Surrogate-model predictions

We ran ML-r2SCAN+rVV10 on P63/mmc PdTe(10-10) on P213 PdGa(110) and found that its interfacial work of separation is 1.68 J/m².
We ran ML-r2SCAN+rVV10 on ScPt$_{3}$ (111)/WC (10-10) and found that its interfacial work of separation is 3.98 J/m².
When Nb$_{2}$GaC (0001)/RbDyO$_{2}$ (0001) is calculated with ML-r2SCAN+rVV10 (remark: this method failed a lab check: work of separation), the interfacial work of separation is 0.54 J/m².
We ran ML-r2SCAN+rVV10 on the Fe (110)/Pd$_{2}$Si (11−21) interface (remark: this method has passed no lab check, and failed one on pairs that react) and found that its interfacial work of separation is 3.89 J/m².
We ran ML-r2SCAN+rVV10 on P6/mmm NbAu2(10-11) on Im-3m Cr(111) and found that its interfacial work of separation is 3.67 J/m².
When I4/mcm Ir3Si(110) on Cmcm BaZnOS(001) is calculated with ML-r2SCAN+rVV10 (remark: this method failed a lab check: work of separation), the interfacial work of separation is 1.72 J/m².
When the Tl (0001)/rutile-structured TiO$_{2}$ (110) interface is calculated with ML-r2SCAN+rVV10 (remark: this method failed a lab check: a work of adhesion's change between two substrates), the interfacial work of separation is 0.83 J/m².
We ran ML-r2SCAN+rVV10 on MoB$_{2}$ (01-12)/Nb$_{5}$Si$_{3}$ (110) and found that its interfacial work of separation is 5.04 J/m².
When Zr$_{2}$InN (0001)/NaLuS$_{2}$ (0001) is calculated with ML-r2SCAN+rVV10 (remark: this method failed a lab check: work of separation), the interfacial work of separation is 0.54 J/m².
When ThTe (111)/Ge (111) is calculated with ML-r2SCAN+rVV10 (remark: this method failed a lab check: work of separation), the interfacial work of separation is 2.53 J/m².
When Pm-3m TmAu(110) on I4/mmm TiGa3(112) is calculated with ML-r2SCAN+rVV10, the interfacial work of separation is 2.41 J/m².
We ran ML-r2SCAN+rVV10 on Ba$_{2}$Nb$_{5}$O$_{9}$ (001)/δ-NbN (100) and found that its interfacial work of separation is 1.35 J/m².
We ran ML-r2SCAN+rVV10 on CuAlS$_{2}$ (101)/cubic La$_{2}$O$_{3}$ (110) and found that its interfacial work of separation is 1.5 J/m².
We ran ML-r2SCAN+rVV10 on MoB (001)/KCl (110) (remark: this method failed a lab check: work of separation) and found that its interfacial work of separation is 0.53 J/m².
We ran ML-r2SCAN+rVV10 on Cmcm VB(010) on F-43m GaP(100) (remark: this method failed a lab check: work of separation) and found that its interfacial work of separation is 3.57 J/m².
When CaAgP (10-10)/SrHCl (001) is calculated with ML-r2SCAN+rVV10, the interfacial work of separation is 0.53 J/m².
We ran ML-r2SCAN+rVV10 on Nb$_{2}$Se$_{9}$ (010)/NdSe$_{2}$ (100) and found that its interfacial work of separation is 0.6 J/m².
We ran ML-r2SCAN+rVV10 on Co$_{2}$MnGa (110)/Mg (0001) and found that its interfacial work of separation is 2.47 J/m².
We ran ML-r2SCAN+rVV10 on Ca$_{2}$AsI (0001)/ZrS$_{2}$ (0001) and found that its interfacial work of separation is 0.17 J/m².
We ran ML-r2SCAN+rVV10 on NdZn (110)/Lu$_{2}$Ti$_{2}$O$_{7}$ (110) (remark: this method failed a lab check: work of separation) and found that its interfacial work of separation is 1.34 J/m².
We ran ML-r2SCAN+rVV10 on Cu (111)/Pb$_{3}$O$_{4}$ (110) (remark: this method failed a lab check: work of separation) and found that its interfacial work of separation is 1.12 J/m².
We ran ML-r2SCAN+rVV10 on LaYO$_{3}$ (100)/PbClF (001) and found that its interfacial work of separation is 0.65 J/m².
We ran ML-r2SCAN+rVV10 on Ti$_{2}$N (111)/CrSBr (001) (remark: this method failed a lab check: work of separation) and found that its interfacial work of separation is 0.83 J/m².
When ZnO (11-20)/CaNb$_{2}$O$_{4}$ (010) is calculated with ML-r2SCAN+rVV10, the interfacial work of separation is 1.81 J/m².